A fitted model's guesses.

We ran ML-DFT (r2SCAN) on CuPd4Ga5 [P4/mmm, tetragonal] and found that its Drude plasma frequency is 7.04 eV.

We ran ML-DFT (r2SCAN) on CoW15B16 [C2, monoclinic] and found that its Drude plasma frequency is 3.35 eV.

We ran ML-DFT (r2SCAN) on Rh12Ir3Ni2Fe6 [Pm, monoclinic] and found that its Drude plasma frequency is 3.18 eV.

When Y6AsP3Mg2 [C2/m] is calculated with ML-r2SCAN+rVV10, the Drude plasma frequency is 2.27 eV.

When CuIn2Ta3La2 [F-43m, cubic] is calculated with ML-DFT (r2SCAN), the Drude plasma frequency is 2.79 eV.

When RhPd2Ir2Zn4Ti2 [P3m1, trigonal] is calculated with ML-DFT (r2SCAN), the Drude plasma frequency is 3.41 eV.

When Fe5PdLa2 [Pba2, orthorhombic] is calculated with ML-DFT (r2SCAN), the Drude plasma frequency is 2.01 eV.

We ran ML-DFT (r2SCAN) on Ca3Y4S8 [C2/m] and found that its Drude plasma frequency is 3.52 eV.

When Fe2AsP [Pmc21] is calculated with ML-DFT (r2SCAN), the Drude plasma frequency is 1.10 eV.

We ran ML-DFT (r2SCAN) on Mg5Fe2Ir [P-3m1] and found that its Drude plasma frequency is 3.45 eV.

When FeZr2P2 [P6_3/mmc, hexagonal] is calculated with ML-DFT (r2SCAN), the Drude plasma frequency is 2.26 eV.

When Ti6CGa3 [P2_1/c, monoclinic] is calculated with ML-DFT (r2SCAN), the Drude plasma frequency is 1.67 eV.